In place of calculations or measurements, all entries below give a machine-learned model's estimate of what the named method would yield. Some random noise has been added.

Density functional theory with estimated r²SCAN puts the segregation energy (final minus initial energy as the dopant leaves the semiconductor interior for the best interface site) for Te at a site normally held by Ge sitting between the gadolinium disilicide film and the germanium(111) surface (remark: an idealized interface) at about -3.3 eV.
For the relaxed separation energy per unit area of a layer of platinum(111) on a substrate of α-cristobalite-structured silica(101) with Cr impurities at 7.3e14 cm⁻² sandwiched between them (remark: this method failed a lab check: a work of adhesion's change between two substrates), estimated r2SCAN+rVV10 yields 0.9 J/m^2.
For a pair made of a manganese-on-gallium substitution and the gallium vacancy in gallium antimonide, the association energy for neutral pair from neutral constituents (positive = bound) at the estimated HSE06 level of theory is 0.5 eV.
For Se(O)-H(O) in rutile germanium dioxide, the binding energy of the complex (positive = bound) for neutral defects expected from estimated HSE06 is 0.66 eV.
For a monovacancy with two Zn and one Se substituted in its first shell in α-germanium, the total association energy (energy released when the vacancy and all dopants come together, all species neutral) at the estimated HSE06 level of theory is 4.48 eV.
What does estimated HSE06 give for the binding energy (positive if they attract) (between neutral defects) of the Au<sub>i</sub>-Al<sub>Ge</sub> complex in zinc-blende Si<sub>0.5</sub>Ge<sub>0.5</sub> (F-43m, alloy in an ordered configuration)? about 0.8 eV.
Estimated HSE06 E$_{b}$ for neutral defects (isolated defects minus complex) for N on Si's site next to interstitial Sc in diamond cubic Si (Fd-3m): about 2.7 eV.
We report the estimated HSE06 pair binding energy (energy cost of separating the pair) for neutral defects for substitutional Zn complexed with substitutional Be in Si as 0.9 eV.
